Surrogate-model predictions

1. Ti2InN(0001) deposited on WP2(021): ML-estimated r²SCAN+rVV10 ideal work of separation 3.94 J m-2
2. TiIr3(110) deposited on B13C2(01-12): ML-estimated r²SCAN+rVV10 ideal work of separation 4.95 J m-2
3. AuSn4(001) deposited on Tl(10-10): ML-estimated r²SCAN+rVV10 ideal work of separation 1.08 J m-2
4. ScRh3(110) deposited on TiH2(112): ML-estimated r²SCAN+rVV10 ideal work of separation 3.59 J m-2